Within ML-r²SCAN+rVV10 with HSE06 band edges, MgTe (10-10) on MgBr2 (0001) is found to have a valence offset (film less substrate) of 2.00 eV. Within ML-r²SCAN+rVV10 with HSE06 band edges, TiS3 (001) on GaP (100) is found to have a valence offset (film less substrate) of -0.46 eV.